According to ML-HSE06, K2CeUN4 (P2/m) has a predicted band gap of 2.43 eV.
At the ML-HSE06 level, Ce2PuO4Te (P4/mmm) shows a predicted band gap of 0.29 eV.
According to ML-HSE06, MgSb3Te2 (P-3m1) has a predicted band gap of 0.00 eV.
At the ML-HSE06 level, Ba3Cr2O6 (R-3c) shows a predicted band gap of 3.95 eV.
At the ML-HSE06 level, Lu2Ce3O7S2 (Cmc21) shows a predicted band gap of 1.81 eV.
According to ML-HSE06, LiCd2Be2SbTe6 (P2221) has a predicted band gap of 1.60 eV.
According to ML-HSE06, NaNd2RuO6 (P21/c) (remark: 4f levels left out) has a predicted band gap of 2.71 eV.
At the ML-HSE06 level, EuAlH5 (P212121) shows a predicted band gap of 2.09 eV.
At the ML-HSE06 level, Tl2Mn3F8 (P21) shows a predicted band gap of 4.26 eV.
At the ML-HSE06 level, NaAlSF10 (P4/mcc) shows a predicted band gap of 7.58 eV.
At the ML-evGW0 level, NH4MnBr3 (P63) shows a predicted band gap of 6.08 eV.
At the ML-GW (G0W0 from r2SCAN) level, Y3GaO7 (Cmcm) shows a predicted band gap of 3.60 eV.
At the ML-HSE06 level, Y8InAl7O24 (Pm-3m) shows a predicted band gap of 5.30 eV.
At the ML-HSE06 level, Cu6Te4Ir3S6 (I212121) shows a predicted band gap of 0.00 eV.
According to ML-HSE06, OH3BH3 (Pnma) has a predicted band gap of 8.05 eV.
At the ML-HSE06 level, DyBiSe3 (R3m) (remark: 4f levels left out) shows a predicted band gap of 1.60 eV.